Machine-learning estimates for materials that may not exist (not simulated directly)

Ba2GaAl2 [Immm]; ML-r2SCAN meta-GGA; free-carrier plasma frequency: 3.05 eV
rhombohedral WO₂ [R3m, no. 160], neutral point defect V_{O}, O-rich; ML-r²SCAN+rVV10; energy of formation: 4.98 eV
Se₅₃Ge₃₀Si₁₇ glass; an ML model of a learned potential; specific mass: 3.97 g/cm3
rhombohedral Lu₂SnO₄ [R3̄, no. 148], point defect Luᵢ; ML-DD-RSH-CAM (remark: further charges may be stable); ε(+1/0) − E_v: 2.64 eV
In0.125Al0.875As0.25Sb0.75/In0.0625Al0.9375As0.0625Sb0.9375 on In0.75Al0.25As(001); ML-HSE06 + spin-orbit coupling (remark: this method failed a lab check); band offset CBM(In₀.₀₆₂₅Al₀.₉₃₇₅As₀.₀₆₂₅Sb₀.₉₃₇₅) − CBM(In₀.₁₂₅Al₀.₈₇₅As₀.₂₅Sb₀.₇₅): -0.01 eV
CsYTe4 [P4/nbm], N on Te's site; ML-DD-RSH-CAM (remark: further charges may be stable); ε(0/-1) − E_v: 0.08 eV
rhombohedral Ba₂ZnP₂ [R3̄m, no. 166], point defect Ba_{P}; ML-HSE06 hybrid DFT (remark: further charges may be stable); ε(+1/0) − E_v: 1.06 eV
tetragonal YSc₄Ni₅ [P4/mmm, no. 123]; ML-r2SCAN meta-GGA; free-carrier plasma frequency: 5.45 eV
amorphous As33Zn33Al25Ga9 oxide; ML-r²SCAN with HSE06's shift (remark: a learned potential made the glass; this method failed a lab check); predicted optical band gap (Tauc): 3.82 eV
hexagonal ScGaO₃ [P6₃cm, no. 185]; ML-r²SCAN+rVV10; static dielectric constant: 14.7
P₂O₅-ZrO₂ glass (molar ratio 56.2:43.8); ML-r²SCAN with HSE06's shift (remark: a learned potential made the glass; this method failed a lab check); predicted optical band gap (Tauc): 5.88 eV
cubic cobalt monosilicide (100)/pyroxene-type BiGaO₃(001) interface; ML-r²SCAN+rVV10 (remark: this method failed a lab check); work per unit area to separate the interface into two free surfaces: 1.32 J/m^2
Na₂O-SiO₂-WO₃ glass (molar ratio 53.8:29.2:16.9); ML-r²SCAN with HSE06's shift (remark: a learned potential made the glass; this method failed a lab check); predicted optical band gap (Tauc): 4.56 eV
GaSb₀.₆₈₇₅P₀.₃₁₂₅–Al₀.₇₅In₀.₂₅P heterointerface grown on GaAs₀.₇₅Sb₀.₂₅(001); ML-HSE06 + spin-orbit coupling (remark: this method failed a lab check); band offset CBM(In₀.₂₅Al₀.₇₅P) − CBM(GaP₀.₃₁₂₅Sb₀.₆₈₇₅): -0.40 eV
ZnO-Ga₂O₃-In₂O₃-SnO₂ glass (molar ratio 73.1:15:4.8:7.2); ML-r²SCAN+rVV10 (remark: a learned potential made the glass); E: 100 GPa
Se₇₀Ge₂₄Si₆ glass; an ML model of a learned potential; specific mass: 3.71 g/cm3
Cu2CdPtS4 [Pmn21], neutral Cu vacancy, Cu-rich; ML-r2SCAN meta-GGA; energy of formation: 0.92 eV
monoclinic Na₂Mn₂Zn₃SiO₈ [Cm, no. 8]; ML-r²SCAN+U (remark: without LO-TO splitting); highest-frequency Γ mode without LO–TO splitting: 832 1/cm
monoclinic Sr₅Zn₂In₅ [C2/m, no. 12]; ML-r2SCAN meta-GGA; free-carrier plasma frequency: 3.24 eV
trigonal HfWO₅ [P3, no. 143]; ML-r2SCAN meta-GGA (remark: without LO-TO splitting); highest-frequency Γ mode without LO–TO splitting: 965 1/cm
Zn3Rh4Al [P4/mmm]; ML-r2SCAN meta-GGA; bulk modulus K: 200 GPa
Ra2Zr9Sb3Se27 [P1]; ML-r2SCAN meta-GGA; free-carrier plasma frequency: 0.89 eV
tetragonal TaPd [P4/mmm, no. 123], (100)-oriented surface; ML-r2SCAN meta-GGA; workfunction: 4.37 eV
Sc7Hf4N12 [P-1], (1-10) surface; ML-DFT (PBEsol); workfunction: 2.86 eV
Sr6Ga8Ni3Sn4Ir3 [P1]; ML-r2SCAN meta-GGA; free-carrier plasma frequency: 2.76 eV
hexagonal O₃ZnN [P6₃/mmc, no. 194]; ML-r2SCAN meta-GGA; bulk modulus K: 87 GPa
orthorhombic MgGa₂S₄ [Pnma, no. 62], point defect Li_{Mg}, in the growth that favours it most; ML-r²SCAN with HSE06 band edges (remark: further charges may be stable); E_form (E_F at midgap): 0.20 eV
InGaP₂(001) with a molybdenum overlayer; ML-r2SCAN meta-GGA; interface energy: 0.72 J/m^2
cubic NaEuHfNbO₆ [F4̄3m, no. 216]; ML-r2SCAN meta-GGA; ΔE_f: -3.18 eV/atom
orthorhombic Sn₂GeN₄ [Amm2, no. 38]; ML-DD-RSH-CAM; predicted E_g: 2.05 eV
KMn2I5 [C2/m]; ML-r²SCAN+rVV10 (remark: without LO-TO splitting); highest-frequency Γ mode without LO–TO splitting: 184 1/cm
hexagonal DyInSi [P6₃mc, no. 186], In and Si on each other's sites, charge: 0; ML-r2SCAN meta-GGA; energy cost of swapping two nearby atoms: 0.87 eV